{"compound": "Ti2AgCa16", "space_group": "R3m, #160", "method": "ML-r2SCAN", "ΔEf [eV per atom]": 0.1}
{"compound": "amorphous Sb82Al18 oxynitride with 40% N", "method": "an ML model of a learned potential", "mass density ρm [g/cm3]": 5.0}